| compound | symmetry | method | remark | result |
|---|---|---|---|---|
| monoclinic Mn1 O16 Zr7(2 0 1) | P2/m, monoclinic | an ML model of the study of adsorption in HSE06+D4 (starting from r2SCAN's structures) | - | ΔE_ads(H₂O) at the HSE06-D4 level -1.2 eV |
| GaAsP (P content 75%)/zinc selenide heterojunction grown on GaAs(001) | - | ML-HSE06 + spin-orbit coupling | this method failed a lab check | conduction band offset of ZnSe with respect to GaAs₀.₂₅P₀.₇₅ -0.1 eV |